# Predictions of a model fitted to DFT for possibly hypothetical materials (not simulated directly)

With ML-r2SCAN+rVV10, we obtain for Ibam Na3AgO2(110) on I-4 Cu2ZnSnS4(001), fit 2 an interface dipole potential of -2.55 eV.

With ML-r2SCAN+rVV10, we obtain for Bi₇CoSb₂₄Se₄₈ (P1) a density of 6.05 g/cm3.

Calculations on Mg₃RuGa₂ (Immm) with ML-r2SCAN meta-GGA yield an elastic tensor component C13 of 47 GPa.

With ML-r2SCAN meta-GGA, we obtain for CaPbO₂ (P2₁/c) a hole DOS mass mdh of 2.03 mₑ.

Calculations on Li₃ReO₄(OH)₂ (P2₁/m) with ML-r2SCAN meta-GGA yield an estimated lowest direct bandgap including spin-orbit interaction of 3.46 eV.

Calculations on Ba₂NiF₆ (I4/mmm) with ML-r2SCAN shifted to the HSE06 gap yield a direct absorption edge (α = 1 μm⁻¹) of 6.43 eV.

Calculations on Na₂RaCoV₂O₈ (P-3) with ML-r2SCAN+U and HSE06 yield an IR intensity summed over all modes of 9185 km/mol.

Calculations on Sr2RePt7P3 (I-4m2) with ML-r2SCAN meta-GGA yield a min. plasma freq. of 1.27 eV.